ScHfRuRh (I422) / ML-r²SCAN / elastic constant (C66): 75.1 GPa
HfZr2Al3Zn6Rh12 (Cm) / ML-r²SCAN / elastic constant (C66): 78.3 GPa
CoP4 (C2/m) / ML-r²SCAN / elastic constant (C66): 108.2 GPa
CeNbO4 (I41/amd) / ML-r2SCAN+U / elastic constant (C66): 4.2 GPa
Te12H30O24Gd2 (P-1) / ML-r2SCAN+rVV10 / elastic constant (C66): 12.8 GPa
NaBiN2 (P4/mmm) / ML-r²SCAN / elastic constant (C66): 66.5 GPa
Ba4Ta2FeBi6Rh7 (I-4m2) / ML-r²SCAN / elastic constant (C66): 31.9 GPa
C2H5BrN6PbS (P21/c) / ML-r2SCAN+rVV10 / elastic constant (C66): 8.7 GPa
Ca(BCl4)2 (P4_2/m) / ML-r²SCAN / elastic constant (C66): 6.6 GPa
Mg3PbSe2S2 (C2) / ML-r²SCAN / elastic constant (C66): 15.8 GPa
Zr4Ni2AsP (Pm) / ML-r²SCAN / elastic constant (C66): 96.0 GPa
LaNiTeO6 (C2) / ML-r2SCAN+U and HSE06 / elastic constant (C66): 61.0 GPa